# Machine-learning estimates for known or invented materials

[ML-r2SCAN with HSE06 band edges] MoIr on 3C-SiC(110) (remark: this method failed a lab check): electron barrier = 0.69 eV
[ML-DFT-r2SCAN] Zr3Sr [No. 123]: formation energy = 0.17 eV/atom